Approximate values: calculated results with some random noise added.

The approximate DFT (r2SCAN) value of the partition energy E_part (in In₀.₅Ga₀.₅As − in InP) for boron substituted for gallium or indium at the interface between In₀.₅Ga₀.₅As and the InP(001) substrate (1.43×10¹⁴/cm²) is 0.09 eV.
For a beryllium–zinc defect pair (Be_Ga–Zn_Ga) in wurtzite GaN (No. 186), the metastable (0/1-) acceptor level below the conduction band at the approximate hybrid DFT (HSE06) level of theory is 2.7 eV.
Note that the approximate DFT (r2SCAN) E_seg (relative to bulk In₀.₅Ga₀.₅As) for boron substituted for gallium or indium at the interface between In₀.₅Ga₀.₅As and the InP(001) substrate (1.43×10¹⁴/cm²) is -0.22 eV.
Modelling the Mo Σ5(310) grain boundary with substitutional S at the loose site in a 3-fold supercell with approximate DFT (r2SCAN), one finds that the segregation energy normalised per defect is -2.2 eV.
In the case of an aluminum–hydrogen defect pair (Al_Ga–Hᵢ) in hexagonal GaN, the pairing energy (neutral pair from neutral constituents, positive means attraction) from approximate hybrid DFT (HSE06) is about -0.41 eV.
Q: What is the approximate hybrid DFT (HSE06) (1+/1-) transition level below the conduction band for Ca on Ga's site next to a vacancy of O in β-Ga2O3 (C2/m)? A: about 1.49 eV.
Note that the approximate DFT (r2SCAN) work of separation with slabs frozen at the interface geometry for Tl3Rh on amorphous SiO2 (remark: a learned potential made the glass) is about 0.1 J m⁻².
Using approximate hybrid DFT (HSE06), we find that the pairing energy (neutral pair from neutral constituents, positive means attraction) for a carbon–phosphorus defect pair (C_N–P_N) in wurtzite GaN is 0.4 eV.
For the interface segregation energy E_seg with respect to bulk Si for substitutional Se on Ge or Si sites at the Si₀.₇₅Ge₀.₂₅/Si(001) interface (1.69×10¹⁴/cm²) (remark: the alloy is an ordered stand-in), the approximate hybrid DFT (HSE06) value is -0.08 eV.
The approximate DFT (r2SCAN) functional places the migration barrier within the (0 0 1) plane for Br migration by the interstitial mechanism in GaN (P63mc, wurtzite, charge +1) (remark: In r2SCAN a form with the displaced host atom further from the guest, or the host further rearranged, lies up to 0.2 eV below the lowest compact form) at 1.21 eV.
Applied to the Al₀.₅Ga₀.₅As/GaAs(001) heterojunction with an interfacial Sb_As defect (1.56×10¹⁴/cm²), approximate hybrid DFT (HSE06) gives the E_seg (relative to bulk Al₀.₅Ga₀.₅As) as -0.11 eV.
Result for W migration by the interstitial mechanism in ZnSe (F-43m, zinc-blende, charge +3, unpaired electrons: 3), approximate hybrid DFT (HSE06) level, three-dimensional migration energy: 1.96 eV.
